Approximate values from a learned model for real and hypothetical materials (not simulated directly)

Task: estimate the ML-DFT-r2SCAN result for the (010) surface of Rb2Mg3Nb2Sn2O13 (space group Cmcm).
Answer: ionization potential 4.32 eV

Q: What does an ML model of the study of a defect (r2SCAN, against HSE06's band edges) give for a nitrogen dopant on an oxygen site (NO) in calcium orthogermanate (Ca2GeO4) (space group I4/mmm, tetragonal) (remark: further charges may be stable)?
A: The defect's formation energy in mid-gap, under the growth that favours it is 2.30 eV.